Machine-learning estimates for possibly hypothetical materials (not simulated directly)

crystal; method; remark; effective work function [eV]
film of BaMo on a-HfO₂, with 4.5 interfacial O atoms per nm²; ML-r2SCAN meta-GGA; "a learned potential made the glass; this method failed a lab check"; 3.28